Neural-network predictions for known or invented materials (not simulated directly):

Lu (0001)/MnSb (10-10) stack | ML-r2SCAN+rVV10 (remark: this method failed a lab check) | ideal work of separation (W_sep) 2.44 J m⁻²
Fm-3m NbN(100) on Pa-3 MgSe2(100) | ML-r2SCAN+rVV10 (remark: this method failed a lab check) | ideal work of separation (W_sep) 1.24 J m⁻²